Properties predicted by machine learning (not calculations):

Calculations on triclinic C$_{11}$H$_{20}$Br$_2$O$_3$ (P1) with ML-r2SCAN+rVV10 shifted to the HSE06 gap yield an Abbe number V$_d$ of 57.
With ML-r2SCAN shifted to the HSE06 gap, we obtain for rhombohedral FrLi$_6$SbO$_6$ (R$\bar{3}$m) an Abbe number V$_d$ of 45.